Q: What does ML-r2SCAN give for the interface between Zr3Co and a-HfO2 (remark: a learned potential made the glass)?
A: The unrelaxed work of separation is 3.51 J/m².

Task: estimate the ML-HSE06 result for Ta2Nb5Fe (Pbam).
Answer: estimated band gap 0.00 eV

Task: estimate the ML-r²SCAN+rVV10 result for amorphous Ge63B19Hf13Bi5 oxide (remark: a learned potential made the glass).
Answer: density 4.38 g/cm³

Task: estimate the ML-r²SCAN+rVV10 result for a neutral S vacancy in orthorhombic LuMgGaS4 (#74) (μ_S at the S-rich limit).
Answer: formation energy 2.86 eV

Q: What does ML-r2SCAN give for hexagonal Fe3AgPd4Au6 (#187)?
A: The plasma frequency is 5.10 eV.

Task: estimate the ML-r²SCAN+U result for the (01-12) facet of rhombohedral NiTcO3 (#161).
Answer: surface energy 1.53 J/m2

Q: What does ML-r²SCAN+rVV10 with HSE06 band edges give for Sb(0001) on HfSiO4(100) (zircon structure)?
A: The electron barrier is 2.67 eV.

Q: What does ML-RPBE give for the (01-14) facet of trigonal TiMo2Al2C2 (#164)?
A: The adsorption energy of N by RPBE is -1.30 eV.

Task: estimate the ML-r2SCAN result for the (112) surface of V8Fe2Ge (C2/m).
Answer: surface energy 2.51 J/m2

Task: estimate the ML-r2SCAN result for a-SnMgSiOx (Sn:Mg:Si = 71:19:10) (remark: a learned potential made the glass).
Answer: static dielectric constant 13.0

Q: What does ML-HSE06 with spin–orbit coupling give for In0.25Ga0.75As0.25Sb0.75/In0.9375Al0.0625As on InAs(001) (remark: this method failed a lab check)?
A: The hole barrier from the first layer into the second is 0.54 eV.

Q: What does ML-r2SCAN give for tetragonal ordered Mg0.5Zn0.5Se (#115)?
A: The mean lattice thermal conductivity with one isotope of each element at 300 K by the Boltzmann equation in r2SCAN is 15.4 W/(m K).

Task: estimate the ML-HSE06 result for the (112) facet of tetragonal Ba3Ti2O5F4 (#139) (from the bulk band edges).
Answer: ionization energy 5.69 eV

Task: estimate the ML-r²SCAN+rVV10 result for TmTl(111) (Pm-3m) on a CdS(10-10) (P6_3mc) substrate (remark: this method failed a lab check).
Answer: work of separation 1.64 J/m²

Task: estimate the ML-HSE06 with spin–orbit coupling result for Hg0.5625Mg0.4375Se/Zn0.5Cd0.5Se on InP(001) (remark: this method failed a lab check).
Answer: electron barrier from the first layer into the second 0.54 eV

Q: What does ML-r²SCAN+rVV10 give for rhombohedral Y4GeS3 (#166)?
A: The estimated band gap is 0.00 eV.

Q: What does ML-HSE06 give for the (001) surface of Ca3Tl2FeS6 (P-1) (from the bulk band edges)?
A: The ionization energy is 5.26 eV.

Task: estimate the ML-r2SCAN result for monoclinic Cs2NH2 (#5).
Answer: formation energy -0.29 eV/atom

Q: What does ML-r²SCAN+U give for monoclinic NiMoO3·2H2O (#14)?
A: The mean electron effective mass is 6.7 m_e.

Task: estimate the ML-r²SCAN+rVV10 result for the (010) facet of monoclinic CuZnScTe3 (#12).
Answer: ionization energy 5.08 eV

Q: What does ML-r²SCAN+rVV10 with HSE06 band edges give for the NdPt2(100) (Fd-3m)/AlInAs2(001) (P-4m2) [zincblende (100)] contact (remark: this method failed a lab check; 4f levels left out)?
A: The electron barrier is 0.51 eV.

Task: estimate the ML-r2SCAN result for the β-Ga2O3(010)/V2C interface.
Answer: interface energy 1.48 J/m²

Task: estimate the ML-r²SCAN+rVV10 result for the (010) facet of triclinic Si3O3(PO4)2 (#2).
Answer: ionization energy 8.71 eV

Task: estimate the ML-r²SCAN+U result for monoclinic Ca2YMoO6 (#14).
Answer: mean electron effective mass 1.31 m_e

Task: estimate the ML-r2SCAN result for orthorhombic AcAlZnSb2O8 (#69).
Answer: mean lattice thermal conductivity with one isotope of each element at 300 K by the Boltzmann equation in r2SCAN 3.00 W/(m K)

Task: estimate the ML-r2SCAN result for the (111) facet of tetragonal Fr3PoF8 (#121).
Answer: surface energy 0.16 J/m2

Task: estimate the ML-HSE06 with spin–orbit coupling result for Al0.0625Ga0.9375As0.1875Sb0.8125/GaSb on InAs0.5625P0.4375(110) (remark: this method failed a lab check).
Answer: hole barrier from the first layer into the second -0.20 eV

Q: What does ML-r²SCAN+rVV10 give for SrH2(001) (Pnma) on a Li3Sb(111) (Fm-3m) substrate (remark: this method failed a lab check)?
A: The work of separation is 0.99 J/m².

Q: What does ML-r2SCAN give for a-Si-Ta-Al-O-N (cation ratio Si:Ta:Al = 67:18:15, N/(N+O) = 0.33) (remark: a learned potential made the glass)?
A: The formation energy is -2.22 eV/atom.

Q: What does ML-r²SCAN with HSE06 band edges give for the As self-interstitial in monoclinic Si7As5 (#10) (growth conditions most conducive to defect formation) (remark: further charges may be stable)?
A: The formation energy with Fermi level in mid gap is 2.04 eV.

Q: What does ML-r2SCAN give for the (0001) facet of rhombohedral Ga2Cu3Al (#166)?
A: The work function is 4.48 eV.

Task: estimate the ML-r2SCAN result for Ba3Hf4Mg9Ge11N28 (Cm) (at 300 K).
Answer: isotopically pure lattice thermal conductivity 8.0 W/(m K)